Neural-network predictions (not calculations)

amorphous Mg-doped SnO2 (22 cation % Mg) | ML-r2SCAN+rVV10 (remark: a learned potential made the glass) | mass density (ρ) 6.06 g cm⁻³
amorphous In-Al-Zn-O (cation ratio In:Al:Zn = 41:37:22) | ML-r2SCAN+rVV10 (remark: a learned potential made the glass) | mass density (ρ) 5.31 g cm⁻³
amorphous Mg61Mo39 oxynitride with 31% N | ML-r2SCAN+rVV10 (remark: a learned potential made the glass) | mass density (ρ) 4.47 g cm⁻³
amorphous Ge25Ga20Se24Te31 | ML-r2SCAN+rVV10 (remark: a learned potential made the glass) | mass density (ρ) 5.13 g cm⁻³
amorphous Ba54Zr26Hf20 oxynitride with 50% N | ML-r2SCAN+rVV10 (remark: a learned potential made the glass) | mass density (ρ) 5.97 g cm⁻³
amorphous Zr-doped Ta2O5 (20 cation % Zr) | ML-r2SCAN+rVV10 (remark: a learned potential made the glass) | mass density (ρ) 7.23 g cm⁻³
amorphous Si-Al-Sr-Li-O (cation ratio Si:Al:Sr:Li = 65:13:13:9) | ML-r2SCAN+rVV10 (remark: a learned potential made the glass) | mass density (ρ) 2.67 g cm⁻³
amorphous arsenic-tellurium (19 at.% As and 81 at.% Te) | ML-r2SCAN+rVV10 (remark: a learned potential made the glass) | mass density (ρ) 5.59 g cm⁻³
amorphous La-Al-Si-Sr-O (cation ratio La:Al:Si:Sr = 54:19:18:9) | ML-r2SCAN+rVV10 (remark: a learned potential made the glass) | mass density (ρ) 5.08 g cm⁻³
amorphous Si/Al/Ge-doped In2O3 (10 cation % Si, 5 cation % Al and 3 cation % Ge) | ML-r2SCAN+rVV10 (remark: a learned potential made the glass) | mass density (ρ) 6.24 g cm⁻³
amorphous chromium-cobalt-boron (65 at.% Cr, 12 at.% Co and 23 at.% B) | ML-r²SCAN (remark: a learned potential made the glass) | mass density (ρ) 6.91 g cm⁻³
amorphous Ta62Si31Nb7 oxide | ML-r2SCAN+rVV10 (remark: a learned potential made the glass) | mass density (ρ) 5.64 g cm⁻³
amorphous Co87Al8P5 | ML-r²SCAN (remark: a learned potential made the glass) | mass density (ρ) 8.20 g cm⁻³
amorphous La/Zn-doped SiO2 (10 cation % La and 9 cation % Zn) | ML-r2SCAN+rVV10 (remark: a learned potential made the glass) | mass density (ρ) 2.88 g cm⁻³
amorphous Al30.5Ti13.1O25.4N31 | ML-r2SCAN+rVV10 (remark: a learned potential made the glass) | mass density (ρ) 3.47 g cm⁻³
amorphous germanium-silicon-tellurium-sulfur (11 at.% Ge, 33 at.% Si, 50 at.% Te and 6 at.% S) | ML-r2SCAN+rVV10 (remark: a learned potential made the glass) | mass density (ρ) 4.22 g cm⁻³
amorphous niobium-hafnium-sulfur (37 at.% Nb, 26 at.% Hf and 37 at.% S) | ML-r2SCAN+rVV10 (remark: a learned potential made the glass) | mass density (ρ) 8.78 g cm⁻³
amorphous strontium-antimony-tellurium-selenium (28 at.% Sr, 4 at.% Sb, 37 at.% Te and 31 at.% Se) | ML-r2SCAN+rVV10 (remark: a learned potential made the glass) | mass density (ρ) 5.12 g cm⁻³
amorphous Fe55Al27Ca18 | ML-r²SCAN (remark: a learned potential made the glass) | mass density (ρ) 4.44 g cm⁻³
amorphous Y50Al26Si24 oxynitride with 56% N | ML-r2SCAN+rVV10 (remark: a learned potential made the glass) | mass density (ρ) 4.26 g cm⁻³
amorphous Ga-Si-O (cation ratio Ga:Si = 65:35) | ML-r2SCAN+rVV10 (remark: a learned potential made the glass) | mass density (ρ) 3.93 g cm⁻³
amorphous Si74Al15Zr11 oxynitride with 19% N | ML-r2SCAN+rVV10 (remark: a learned potential made the glass) | mass density (ρ) 2.84 g cm⁻³
amorphous Sn24Ge24Se52 | ML-r2SCAN+rVV10 (remark: a learned potential made the glass) | mass density (ρ) 5.10 g cm⁻³
amorphous iron-aluminum-silicon-hydrogen (84 at.% Fe, 9 at.% Al, 3 at.% Si and 4 at.% H) | ML-r²SCAN (remark: a learned potential made the glass) | mass density (ρ) 7.03 g cm⁻³
amorphous B39Al35Mg17Si9 oxide | ML-r2SCAN+rVV10 (remark: a learned potential made the glass) | mass density (ρ) 2.55 g cm⁻³
amorphous Zn-W-Ge-O (cation ratio Zn:W:Ge = 71:16:13) | ML-r2SCAN+rVV10 (remark: a learned potential made the glass) | mass density (ρ) 5.78 g cm⁻³
amorphous W55Zr24B21 | ML-r²SCAN (remark: a learned potential made the glass) | mass density (ρ) 13.29 g cm⁻³
amorphous tungsten(VI) oxide | ML-r2SCAN+rVV10 (remark: a learned potential made the glass) | mass density (ρ) 5.36 g cm⁻³
amorphous Si31.5Nb3.9O48.5N16.2 | ML-r2SCAN+rVV10 (remark: a learned potential made the glass) | mass density (ρ) 2.79 g cm⁻³
amorphous Si28.2Mg17.3O15.8N38.7 | ML-r2SCAN+rVV10 (remark: a learned potential made the glass) | mass density (ρ) 2.93 g cm⁻³
amorphous W-Al-O (cation ratio W:Al = 68:32) | ML-r2SCAN+rVV10 (remark: a learned potential made the glass) | mass density (ρ) 4.92 g cm⁻³
amorphous silver-germanium-tellurium (36 at.% Ag, 42 at.% Ge and 22 at.% Te) | ML-r2SCAN+rVV10 (remark: a learned potential made the glass) | mass density (ρ) 6.87 g cm⁻³